Estimates, from a fitted model

For each compound: ML-estimated enthalpy of formation from the elements [eV/atom]; ML-estimated shear modulus [GPa]
GdRu, -0.30 40
CePr, -0.07 15
Rh3Si4, -0.65 90
Na3MoN3, -0.47 27
Ca4I3F5, -3.32 17
MgO$_4$Te, -1.88 90
CLiNS, -0.39 7.3
FePr$_2$Sb$_3$, -0.90 36
Cd2AlN2F, -1.04 49
In$_2$Ni$_2$O$_5$, -1.61 68
Ni2PbO4, -1.16 52
H$_4$Se$_7$Ti$_2$, -0.58 13
I4/mcm HN$_3$, 0.42 6.4
Mo$_3$O$_{19}$Si$_2$W$_3$, -2.28 54
Ag$_2$CsTe$_2$, -0.53 9
ErHf$_3$N$_5$, -1.91 140
CaSb, -1.03 23
K2RbYCl6, -2.44 8
As$_3$TlYb$_2$, -0.88 26
CF$_3$, -1.71 5.3
CoGeTi$_2$, -0.58 62
Cl$_2$H$_3$Na$_2$O$_{11}$Y, -1.21 16
Ge$_2$K$_3$Pt$_3$Se$_{16}$V$_3$, -0.67 12
V$_{1.52}$Pt$_{1.48}$, -0.45 140
Co$_3$Ge, -0.13 67
ZrFe4O8, -2.14 70
CoGa$_4$LiNi$_2$O$_{10}$, -1.92 72
NaGe2O4, -2.02 35
CuI2, -0.23 9
Cu$_8$Ge$_2$SeTe$_6$, -0.15 24
Rb3N, 0.08 3.3